CuZn(110) on LaInO3(001) (orthorhombic perovskite structure); ML-r2SCAN+rVV10 (remark: this method failed a lab check); work of separation W_sep: 1.35 J/m2